| compound | space group | method | reflectance at 650 nm [%] |
|---|---|---|---|
| HoNiTa4 | Cmcm | ML-r2SCAN | 61 |
| La2CrRu3 | Cmmm | ML-r2SCAN | 60 |
| Sc6GaSb2 | P-62m | ML-r2SCAN | 49 |
| TiRh4P2 | P42/mnm | ML-r2SCAN | 60 |
| Co2Pt5Cu | I4/mmm | ML-r2SCAN | 70 |
| YAl3In2GaRu2 | Pmmm | ML-r2SCAN | 46 |
| HfZr7GaC3 | Imm2 | ML-r2SCAN | 48 |
| Mn2Rh3Ga | Cmmm | ML-r2SCAN | 54 |
| La15Y5Ir6Pb | R-3 | ML-r2SCAN | 55 |
| Ca3Pd7Sn4 | C2/m | ML-r2SCAN | 60 |
| La4Pt2Cu5 | P1 | ML-r2SCAN | 56 |
| BaAl4Ge6 | I-42m | ML-r2SCAN | 51 |
| ZrTiInSb | P-3m1 | ML-r2SCAN | 49 |
| Y8IrCo2 | C2/m | ML-r2SCAN | 52 |
| Sr4Mn12Ni3Pd3 | I4/mmm | ML-r2SCAN | 51 |
| CoPd2Ga5 | I4/mmm | ML-r2SCAN | 56 |
| SrPtGa6 | I4/mmm | ML-r2SCAN | 58 |
| Ba2InBiB | Pmmm | ML-r2SCAN+rVV10 | 44 |
| Sr5Mn3 | P4/mmm | ML-r2SCAN | 59 |
| Pd2Au3Zn | Fmmm | ML-r2SCAN | 62 |
| La8Sc2In | C2/m | ML-r2SCAN | 67 |
| Ta3Ca2 | P4/mbm | ML-r2SCAN | 56 |
| Br2Pd2Al | Fdd2 | ML-r2SCAN | 37 |
| Sr2Hf4Nb4ZnP2Ir3 | P-43m | ML-r2SCAN | 51 |
| BaRuIrCa | R3m | ML-r2SCAN+rVV10 | 43 |
| Nb2Zn3InPt16 | R3m | ML-r2SCAN | 63 |
| BaRh2As4 | I4/mmm | ML-r2SCAN | 48 |
| MgSc4Ti4In2Sn | P-1 | ML-r2SCAN | 54 |
| Ba6Sn2OS | Fm-3m | ML-r2SCAN+rVV10 | 38 |
| YZnAl | P-6m2 | ML-r2SCAN | 52 |
| RuAgB | R-3m | ML-r2SCAN | 55 |
| La2Au3PdSi4 | P-4m2 | ML-r2SCAN | 49 |